Estimates for ideal, clean interfaces

Q: What does ML-r2SCAN+rVV10 give for Fd-3m LiGa(110) on Pm-3n V3Sb(110)?
A: The ideal work of separation is 3.27 J/m^2.

Q: What does ML-r2SCAN+rVV10 give for I-43d Cu15Si4(110) on Pm-3m Ni3Si(110)?
A: The ideal work of separation is 4.27 J/m^2.

Q: What does ML-r2SCAN+rVV10 give for Pmmn Cu3Al(100) on R-3c Fe2O3(0001) (remark: this method failed a lab check: work of separation)?
A: The ideal work of separation is 2.3 J/m^2.

Q: What does ML-r2SCAN+rVV10 give for YIr2 (110) (Fd-3m) with a HfSi2 (010) (Cmcm) overlayer?
A: The ideal work of separation is 4.84 J/m^2.

Q: What does ML-r2SCAN+rVV10 give for SrMoO4 (001) (I4_1/a) with a K3AuO (110) (Pm-3m) overlayer?
A: The ideal work of separation is 0.35 J/m^2.

Q: What does ML-r2SCAN+rVV10 give for CuAl2 (110) (I4/mcm) with a Mo (110) (Im-3m) overlayer?
A: The ideal work of separation is 4.04 J/m^2.

Task: estimate the ML-r2SCAN+rVV10 result for the NbB (010)–Co (0001) interface (remark: this method has passed no lab check, and failed one on pairs that react).
Answer: ideal work of separation 4.4 J/m^2

Task: estimate the ML-r2SCAN+rVV10 result for Cu (100) (Fm-3m) with a VB (010) (Cmcm) overlayer.
Answer: ideal work of separation 3.49 J/m^2